Approximate values from a learned model for known or invented materials:

When Zn₆Cu₁₂Sn₈Au (C2/m) is calculated with ML-r²SCAN, the plasma frequency is 5.9 eV.
We ran ML-r²SCAN on a RhSi/4H-SiC(0001̄) stack and found that its interface energy is 1.8 J/m².
We ran ML-HSE06 with spin–orbit coupling on In0.875Ga0.125As0.4375Sb0.5625/Al0.0625Ga0.9375Sb on In0.25Al0.75Sb(001) (remark: this method failed a lab check) and found that its electron barrier from the first layer into the second is 0.5 eV.
We ran ML-evGW0 on Ba3MgTa2WO12 (P3) and found that its predicted band gap is 5.6 eV.
When ZrIn₂ (P6₃/mmc) is calculated with ML-r²SCAN, the phonon-limited resistivity at 300 K is 43 μΩ cm.
We ran ML-r²SCAN+rVV10 with HSE06 band edges on the Nb(110)/YF₃(001) interface and found that its electron barrier is 3.4 eV.
We ran ML-r²SCAN on cubic Laves phase CuBe₂ and found that its shear modulus is 132 GPa.
When RuOsSi₃ (I4mm) is calculated with ML-r²SCAN, the formation energy is -0.5 eV/atom.
We ran ML-r²SCAN+rVV10 with HSE06 band edges on cubic BaSe(100) on monoclinic LuNbO₄(010) and found that its valence offset (film less substrate) is 3.1 eV.
When the Pb₀.₅Sr₀.₅SnO₃/Ba₀.₅Ca₀.₅Zr₀.₂₅Hf₀.₇₅O₃ heterojunction, (001) orientation, at the in-plane lattice constant of BaZrO₃ is calculated with an ML model of a dielectric-dependent hybrid with spin–orbit coupling (remark: this method failed a lab check), the electron barrier from the first layer into the second is 2.1 eV.
When La₂HfTe₄Se (Pnma) is calculated with ML-r²SCAN+rVV10, the shear modulus is 31 GPa.
When the (112) surface of NiGeAl2 (I4/mmm) is calculated with ML-r²SCAN, the adsorption energy of OH by r2SCAN is -1.2 eV.
When Y₂GeN₂ (Immm) is calculated with ML-r²SCAN, the formation energy is -1.3 eV/atom.
When amorphous Ti-Ta-O (cation ratio Ti:Ta = 56:44) is calculated with ML-r²SCAN+rVV10 (remark: a learned potential made the glass), the formation energy is -3.2 eV/atom.
When hexagonal antiperovskite NaBa₃N is calculated with ML-r²SCAN+rVV10, the formation energy is -0.4 eV/atom.
When the Sb(0001)/Mg-terminated KMgF₃(001) interface is calculated with ML-r²SCAN+rVV10 with HSE06 band edges, the electron barrier is 5.3 eV.